Machine-learning estimates (not calculations)

At the ML-r²SCAN+rVV10 level, K4SrScCdInAs2 (F-43m) shows a mean electron mass of 0.9 electron masses.

At the ML-r²SCAN+rVV10 level, α-SrTa2O6 (001) with a chalcopyrite MgGeP2 (101) overlayer (remark: this method failed a lab check) shows a work of separation of 1.0 J/m².